Approximate values from a learned model for materials that may not exist

- calcium lanthanum silver fluoride CaLaAgF6 in P3, no. 143: ML-r²SCAN static permittivity 13.4
- thallium selenide Tl2Se3 in C2/c, no. 15: ML-r2SCAN and r2SCAN+rVV10 static permittivity 44.5
- SrGa2Sb2O7 in Fmm2: ML-r²SCAN static permittivity 10.5
- CaSi2Mo3Se3S8 in I-42d, no. 122: ML-r2SCAN and r2SCAN+rVV10 static permittivity 9.9